Task: estimate the ML-r²SCAN+U result for tetragonal NiAu2ScO6 [I4mm].
Answer: compression modulus 140 GPa